Surrogate-model predictions

1. Fm-3m TaC(100) on R-3m HgIn(10-14): ML-predicted r2SCAN+rVV10 work of separation 1.19 J/m²
2. Pd(111) deposited on BaMg2Bi2(0001): ML-predicted r2SCAN+rVV10 (remark: this method failed a lab check: work of separation) work of separation 2.32 J/m²
3. PdCoO2(01-12) deposited on Ni2B(101): ML-predicted r2SCAN+rVV10 work of separation 2.61 J/m²
4. Pm-3m MgAu(111) on P42/mnm MnO2(101): ML-predicted r2SCAN+rVV10 (remark: this method failed a lab check: work of separation) work of separation 2.63 J/m²
5. bcc W(110) deposited on LaSb(100): ML-predicted r2SCAN+rVV10 work of separation 2.31 J/m²
6. SrHg(110) deposited on HoAs(100): ML-predicted r2SCAN+rVV10 work of separation 1.2 J/m²
7. V3S(110) deposited on NdSe(100): ML-predicted r2SCAN+rVV10 work of separation 1.85 J/m²
8. P4/mmm FePt(001) on Pnma CsPbBr3(010): ML-predicted r2SCAN+rVV10 (remark: this method failed a lab check: work of separation) work of separation 1.42 J/m²
9. TiAl3(101) deposited on Sr2NI(10-14): ML-predicted r2SCAN+rVV10 (remark: this method failed a lab check: work of separation) work of separation 1.36 J/m²
10. RuAl(111) deposited on LiZn(111): ML-predicted r2SCAN+rVV10 work of separation 3.9 J/m²
11. Pd3Sn(111) deposited on BaMg2Sb2(0001): ML-predicted r2SCAN+rVV10 (remark: this method failed a lab check: work of separation) work of separation 1.43 J/m²
12. GaAs(110) deposited on cubic GaN(110): ML-predicted r2SCAN+rVV10 work of separation 1.26 J/m²
13. Ca4Sb2O(001) deposited on GaO2H(100): ML-predicted r2SCAN+rVV10 work of separation 0.91 J/m²
14. CoPt(001) deposited on TaB(010): ML-predicted r2SCAN+rVV10 work of separation 5.53 J/m²
15. Rh2P(110) deposited on Nb3S4(10-10): ML-predicted r2SCAN+rVV10 work of separation 1.9 J/m²
16. SnSb2Te4(0001) deposited on AlP(111)B: ML-predicted r2SCAN+rVV10 work of separation 0.52 J/m²